Calculated results with some random noise added

Crystal; Case; Method; Remark; Result
polar orthorhombic HfO2; first-neighbour pair formed by Y substituting for Hf and substitutional C on the O site; approximate HSE06; "the host may rearrange around C_O–Y_Hf(+5); C_O–Y_Hf(+5) may not be converged; the host may rearrange around C_O–Y_Hf(+3)"; +5/+3 thermodynamic level below the CBM 3.97 eV
Hf0.5Zr0.5O2 in hafnia's polar orthorhombic form, with Hf and Zr in alternate (001) planes; nearest-neighbour configuration of a vacant Zr site and the Ta-on-Hf substitution; approximate HSE06; "the host may rearrange around Ta_Hf–v_Zr(0); Ta_Hf–v_Zr can rearrange into a lower defect"; E_C − ε(0/-1) 4.12 eV